LuCu2Hf2F15 in #161 | ML-PBE0 (remark: without LO-TO splitting) | highest optical phonon frequency at Γ: 670 cm⁻¹
NdZrO2N in #62 | ML-DFT (r2SCAN) (remark: without LO-TO splitting) | highest optical phonon frequency at Γ: 773 cm⁻¹